Y₂Fe₂₁B₆ (yttrium iron boride) [Fm3̄m], (1 1 1)-oriented surface
functional: an ML model of the study of adsorption in HSE06+D4 (starting from r2SCAN's structures)
HSE06+D4 adsorption energy of hydrogen: -0.97 eV

HfVCo₄ intermetallic [Immm]
functional: ML-r2SCAN
ΔH_f: -0.11 eV atom⁻¹